At the ML-r2SCAN meta-GGA level, Y₂Ni₃As₄ [P4̄m2, No. 115] shows a daylight transmittance of a 10 nm film of 29.8 %.

According to ML-r²SCAN+rVV10, Be₃TeSe₂ [P6₁, No. 169] (300 K) has a % of heat-carrying phonon scattering from 4ph processes of 4.92.

According to ML-r²SCAN+rVV10 shifted to the HSE06 gap, Mn₃H₃NTeS₂ [P2₁/c, No. 14] has a refractive index at 589 nm of 2.93.

According to ML-r2SCAN meta-GGA, Ni3Co2Ru4 [C2/m] has a DOS at EF of 0.96 per eV per atom.